Properties predicted by machine learning for real and hypothetical materials (not calculations):

With ML-DFT (r2SCAN), we obtain for Ti₂Am₂O₅Se₂ (P2/m, no. 10) a formation energy per atom of -2.88 eV/atom.
With ML-DFT (r2SCAN), we obtain for the TaIr/germanium(001) metal-semiconductor junction an interfacial energy of 1.12 J m-2.
With an ML model of the study of adsorption in HSE06 (starting from r²SCAN's structures), we obtain for the Rh₂Ga₂O₇(111) surface (Fd-3m, no. 227) a nitrogen adsorption energy calculated with the HSE06 hybrid functional of 1.18 eV.
Calculations on KLi₃N₄O₁₂ (Cmc2₁, no. 36) with ML-DFT (r2SCAN) yield an electron effective mass m* of 5.3 m_e.